| compound | symmetry | theory | remark | maximum zone-center phonon frequency (no LO-TO splitting) [1/cm] |
|---|---|---|---|---|
| SrHo2NiO5 | Immm | ML-r2SCAN+U | without LO-TO splitting | 774 |
| Nd(OH)3 | P63/m | ML-r²SCAN | without LO-TO splitting | 3775 |
| cubic RuZn6 | Fm-3m, #225 | ML-r²SCAN | without LO-TO splitting | 266 |
| tetragonal K2V4O11 | P4/nmm, #129 | ML-HSE | without LO-TO splitting | 1111 |
| GaIr2Cr | Fm-3m | ML-r²SCAN | without LO-TO splitting | 245 |
| tetragonal GeTl4Se4 | I-4, #82 | ML-HSEsol | without LO-TO splitting | 265 |
| monoclinic Li2Lu2Mn2Co3O12 | C2/m, #12 | ML-r2SCAN+U | without LO-TO splitting | 685 |
| triclinic CsZn6Ru3Au | P-1, #2 | ML-r²SCAN | without LO-TO splitting | 271 |
| monoclinic Cs4CuAuP2 | P2_1, #4 | ML-r2SCAN+rVV10 | without LO-TO splitting | 349 |
| monoclinic BiCo2BTa2O10 | P2_1/m, #11 | ML-r2SCAN+U | without LO-TO splitting | 1084 |
| LiSr3Sn | Pca21 | ML-r²SCAN | without LO-TO splitting | 268 |
| ZnGa2TeS3 | P1 | ML-r²SCAN | without LO-TO splitting | 347 |
| monoclinic ZnBe2Se3 | Cc, #9 | ML-r2SCAN+rVV10 | without LO-TO splitting | 538 |
| monoclinic PbTeO4 | C2/c, #15 | ML-r2SCAN+U+rVV10 | without LO-TO splitting | 732 |
| monoclinic Dy2O2(CN2) | P2_1/c, #14 | ML-r²SCAN | without LO-TO splitting | 2247 |
| monoclinic Nb2Tl2VFeO12 | P2_1/c, #14 | ML-HSE | without LO-TO splitting | 859 |
| orthorhombic La2PdCu3 | Imm2, #44 | ML-r²SCAN | without LO-TO splitting | 189 |
| hexagonal KCo(HCO2)3 | P6_322, #182 | ML-r2SCAN+U | without LO-TO splitting | 3000 |
| tetragonal Tl2Al4Te9 | P4/m, #83 | ML-r²SCAN | without LO-TO splitting | 365 |
| cubic RbI | Fm-3m, #225 | ML-r2SCAN+rVV10 | without LO-TO splitting | 105 |
| Ge2WO5 | P21 | ML-r2SCAN+U | without LO-TO splitting | 940 |
| monoclinic Sr2VMoO6 | P2/m, #10 | ML-r2SCAN+U | without LO-TO splitting | 766 |
| RaMg7Zn24O32 | P1 | ML-r²SCAN | without LO-TO splitting | 620 |
| monoclinic Ba2Ca6SnAs4O20 | P2, #3 | ML-r²SCAN | without LO-TO splitting | 831 |